Approximate values from a learned model for real and hypothetical materials (not calculations).

SrZn4 (space group Cmcm) | ML-DFT (r2SCAN) | C12 32 GPa
cubic scandium phosphide (space group Fm-3m) | ML-DFT (r2SCAN) | C12 40 GPa
monoclinic Ta4GaNiC3 (space group Pm) | ML-DFT (r2SCAN) | C12 147 GPa
Hf3RhPt2Ga3 (space group P-6) | ML-DFT (r2SCAN) | C12 121 GPa
orthorhombic Mg5Zr6Zn (space group Immm) | ML-DFT (r2SCAN) | C12 52 GPa
monoclinic LiZnBS3 (space group C2) | ML-DFT (r2SCAN) | C12 33 GPa
rhombohedral AgNiF3 (space group R-3) | ML-r2SCAN+U and HSE06 | C12 77 GPa
Hf3Ni2N (space group P4132) | ML-DFT (r2SCAN) | C12 129 GPa
tetragonal VPt6Au (space group P4/mmm) | ML-DFT (r2SCAN) | C12 208 GPa
monoclinic Sc2ZrAu3 (space group P2/m) | ML-DFT (r2SCAN) | C12 101 GPa
CoPt5Si2 (space group I4/mmm) | ML-DFT (r2SCAN) | C12 190 GPa
orthorhombic KNa3Ca4N4 (space group Pnma) | ML-DFT (r2SCAN) | C12 32 GPa
Ba3Zn3In2O8 (space group P4/mmm) | ML-DFT (r2SCAN) | C12 94 GPa
tetragonal NdZr3Ti3Se4S4 (space group P4/mmm) | ML-DFT (r2SCAN) | C12 62 GPa
cubic ScRhAgIn (space group F-43m) | ML-DFT (r2SCAN) | C12 117 GPa
La2Gd2Am2N (space group P21/m) | ML-DFT (r2SCAN) | C12 24 GPa
monoclinic samarium disulfide (space group P2_1/c) | ML-DFT (r2SCAN) | C12 53 GPa
orthorhombic germanium monoxide (space group Pmn2_1) | ML-r2SCAN+rVV10 | C12 16 GPa
orthorhombic NaLiCdP2O7 (space group Pmc2_1) | ML-DFT (r2SCAN) | C12 48 GPa
monoclinic Nb4Co2Ga5 (space group P2/m) | ML-DFT (r2SCAN) | C12 102 GPa
cubic Au3Sn7 (space group Im-3m) | ML-DFT (r2SCAN) | C12 59 GPa
monoclinic In4Sb3F21 (space group Cm) | ML-DFT (r2SCAN) | C12 24 GPa
La5YGe4 (space group R3) | ML-DFT (r2SCAN) | C12 35 GPa
monoclinic KVMoO6 (space group Cm) | ML-DFT (r2SCAN) | C12 46 GPa
orthorhombic Ca4Mn12V3Mo3As2Pt4 (space group Pmmn) | ML-DFT (r2SCAN) | C12 48 GPa
Cs3Ta12I3Br34 (space group P4/nnc) | ML-r2SCAN+rVV10 | C12 13 GPa
monoclinic tantalum dioxychloride (space group Cc) | ML-DFT (r2SCAN) | C12 18 GPa
cubic ZnAu3Ga (space group Pa-3) | ML-DFT (r2SCAN) | C12 112 GPa
orthorhombic ReMnB4 (space group Pmma) | ML-DFT (r2SCAN) | C12 145 GPa
monoclinic IrSnO4 (space group Cm) | ML-DFT (r2SCAN) | C12 85 GPa
hexagonal In4NiIrRh3 (space group P-6m2) | ML-DFT (r2SCAN) | C12 131 GPa
SrMg3(As2O7)2 (space group P21/c) | ML-DFT (r2SCAN) | C12 52 GPa